Estimates for ideal, clean interfaces

[ML-r2SCAN+rVV10] hexagonal Dy (0001) grown on η′-Cu6Sn5 (100): interface separation energy = 2.61 J/m²
[ML-r2SCAN+rVV10] A15 Nb3Au (100) grown on C49 ZrSi2 (010): interface separation energy = 4.81 J/m²